Approximate values from a learned model for real and hypothetical materials (not simulated directly):

a-C-W (11 at.% W, balance C)
functional: ML-r2SCAN
remark: a learned potential made the glass
formation energy E_f: 0.4 eV per atom